Estimates from a network trained on simulations (not first-principles results).

Calculations on a GaAsSb (Sb content 6.25%)/InAlAs (In content 81.25%) heterostructure, coherently strained to (001)-oriented GaAs with ML-HSE06 with spin–orbit coupling (remark: this method failed a lab check) yield a CBO (second layer relative to the first layer) of -0.27 eV. Calculations on an In0.25Ga0.75As0.3125Sb0.6875/Al0.6875Ga0.3125P0.1875Sb0.8125 heterostructure, coherently strained to (001)-oriented GaAs0.5625Sb0.4375 with ML-HSE06 with spin–orbit coupling (remark: this method failed a lab check) yield a CBO (second layer relative to the first layer) of 0.34 eV. With ML-HSE06 with spin–orbit coupling, we obtain for AlAs0.3125Sb0.6875/Al0.5625Ga0.4375As0.4375Sb0.5625 on GaAs(001) (remark: this method failed a lab check) a CBO (second layer relative to the first layer) of 0.24 eV. With ML-HSE06 with spin–orbit coupling, we obtain for an In0.125Ga0.875As0.125Sb0.875/CdSeTe (Te content 18.75%) heterostructure, coherently strained to (110)-oriented In0.3125Ga0.6875As (remark: this method failed a lab check) a CBO (second layer relative to the first layer) of -0.45 eV. Calculations on In0.3125Ga0.6875N/Mg0.125Cd0.125Zn0.75O on Mg0.25Zn0.75O(0001) with ML-HSE06 with spin–orbit coupling (remark: this method failed a lab check) yield a CBO (second layer relative to the first layer) of 0.31 eV. Calculations on an AlAsSb (Sb content 56.25%)/InAlSb (In content 25%) heterostructure, coherently strained to (001)-oriented InAs0.4375P0.5625 with ML-HSE06 with spin–orbit coupling (remark: this method failed a lab check) yield a CBO (second layer relative to the first layer) of 0.07 eV. Calculations on an In0.1875Al0.25Ga0.5625As/InAlP (In content 12.5%) heterostructure, coherently strained to (110)-oriented Ge with ML-HSE06 with spin–orbit coupling (remark: this method failed a lab check) yield a CBO (second layer relative to the first layer) of -0.18 eV. With ML-HSE06 with spin–orbit coupling, we obtain for CdS0.125Te0.875/CdTe on CdSe0.5Te0.5(110) (remark: this method failed a lab check) a CBO (second layer relative to the first layer) of 0.23 eV. With ML-HSE06 with spin–orbit coupling, we obtain for a Zn0.0625Cd0.5625Mg0.375Te/Hg0.625Cd0.375Se0.25Te0.75 heterostructure, coherently strained to (001)-oriented CdTe (remark: this method failed a lab check) a CBO (second layer relative to the first layer) of -1.28 eV. Calculations on an Al0.0625Ga0.9375As0.4375Sb0.5625/In0.375Ga0.625As0.8125P0.1875 heterostructure, coherently strained to (001)-oriented GaAs with ML-HSE06 with spin–orbit coupling (remark: this method failed a lab check) yield a CBO (second layer relative to the first layer) of -0.44 eV. Calculations on an AlGaAs (Al content 12.5%)/InAs heterostructure, coherently strained to (001)-oriented GaAs with ML-HSE06 with spin–orbit coupling (remark: this method failed a lab check) yield a CBO (second layer relative to the first layer) of -0.67 eV. With ML-HSE06 with spin–orbit coupling, we obtain for a GaAs/ZnCdSe (Zn content 81.25%) heterostructure, coherently strained to (110)-oriented GaAs0.125P0.875 (remark: this method failed a lab check) a CBO (second layer relative to the first layer) of -0.14 eV. Calculations on a HgMgS (Hg content 18.75%)/AlGaAs (Al content 75%) heterostructure, coherently strained to (110)-oriented GaAs with ML-HSE06 with spin–orbit coupling (remark: this method failed a lab check) yield a CBO (second layer relative to the first layer) of 0.51 eV. Calculations on a GaAsSb (Sb content 6.25%)/Cd0.375Mg0.625S0.625Se0.375 heterostructure, coherently strained to (001)-oriented InP with ML-HSE06 with spin–orbit coupling (remark: this method failed a lab check) yield a CBO (second layer relative to the first layer) of 0.40 eV. Calculations on an InGaAs (In content 50%)/In0.0625Al0.5625Ga0.375Sb heterostructure, coherently strained to (001)-oriented In0.625Ga0.375P with ML-HSE06 with spin–orbit coupling (remark: this method failed a lab check) yield a CBO (second layer relative to the first layer) of 0.55 eV. Calculations on an InAsP (P content 6.25%)/AlAsP (P content 31.25%) heterostructure, coherently strained to (001)-oriented Si with ML-HSE06 with spin–orbit coupling (remark: this method failed a lab check) yield a CBO (second layer relative to the first layer) of 0.47 eV. With ML-HSE06 with spin–orbit coupling, we obtain for AlAs0.75P0.25/Al0.0625Ga0.9375As0.75P0.25 on AlAs0.6875Sb0.3125(001) (remark: this method failed a lab check) a CBO (second layer relative to the first layer) of 0.01 eV. With ML-HSE06 with spin–orbit coupling, we obtain for InAs/In0.625Al0.375As0.5625P0.4375 on InP(110) (remark: this method failed a lab check) a CBO (second layer relative to the first layer) of 0.58 eV. With ML-HSE06 with spin–orbit coupling, we obtain for an AlAs/In0.5Al0.1875Ga0.3125P heterostructure, coherently strained to (110)-oriented Ge (remark: this method failed a lab check) a CBO (second layer relative to the first layer) of 0.17 eV. With ML-HSE06 with spin–orbit coupling, we obtain for a Cd0.3125Mg0.6875S0.625Te0.375/ZnMgSe (Zn content 93.75%) heterostructure, coherently strained to (001)-oriented InP (remark: this method failed a lab check) a CBO (second layer relative to the first layer) of -0.20 eV. Calculations on Ge0.875Sn0.125/In0.75Al0.25P on Si0.25Ge0.75(001) with ML-HSE06 with spin–orbit coupling (remark: this method failed a lab check) yield a CBO (second layer relative to the first layer) of 0.28 eV. With ML-HSE06 with spin–orbit coupling, we obtain for a MgSeTe (Te content 56.25%)/GaAsSb (Sb content 31.25%) heterostructure, coherently strained to (001)-oriented GaAs (remark: this method failed a lab check) a CBO (second layer relative to the first layer) of -0.26 eV. With ML-HSE06 with spin–orbit coupling, we obtain for an InGaAs (In content 68.75%)/In0.5Al0.4375Ga0.0625As heterostructure, coherently strained to (001)-oriented InP (remark: this method failed a lab check) a CBO (second layer relative to the first layer) of 0.54 eV. Calculations on an AlGaSb (Al content 50%)/In0.3125Ga0.6875As0.1875Sb0.8125 heterostructure, coherently strained to (001)-oriented InP with ML-HSE06 with spin–orbit coupling (remark: this method failed a lab check) yield a CBO (second layer relative to the first layer) of -0.34 eV.